Estimated by a model fitted to DFT

Compound, Functional, Remark, W_sep [J/m2]
TiAl3(101) on top of TaON(100), ML-estimated r2SCAN+rVV10, this method failed a lab check: work of separation, 2.5
Pa-3 CuS2(100) on Fd-3m Pd13Te3(100), ML-estimated r2SCAN+rVV10, -, 1.6
NdMg2(100) on top of PtSn(10-11), ML-estimated r2SCAN+rVV10, -, 3.1
Pm-3m PaIr3(110) on P4/nmm LaCuOSe(102), ML-estimated r2SCAN+rVV10, this method failed a lab check: work of separation, 2.1
P213 PdGa(100) on I-42m Ag2BaGeS4(001), ML-estimated r2SCAN+rVV10, this method failed a lab check: work of separation, 1
Pm-3m YZn(100) on Fd-3m YNi2(111), ML-estimated r2SCAN+rVV10, -, 3.1
Nb4AlC3(0001) on top of Ta2Ni(211), ML-estimated r2SCAN+rVV10, -, 4.7
PrB6(111) on top of ThRh3(111), ML-estimated r2SCAN+rVV10, -, 3.9
MgAu(111) on top of Sc2Se3(001), ML-estimated r2SCAN+rVV10, this method failed a lab check: work of separation, 0.9
P6/mmm NbB2(10-11) on P6/mmm YGa2(10-11), ML-estimated r2SCAN+rVV10, -, 2.2
Pm-3m SrHg(100) on Ibam SiS2(100), ML-estimated r2SCAN+rVV10, this method failed a lab check: work of separation, 0.4
Cmcm YSi(111) on Fm-3m BaO(100), ML-estimated r2SCAN+rVV10, this method failed a lab check: work of separation, 0.8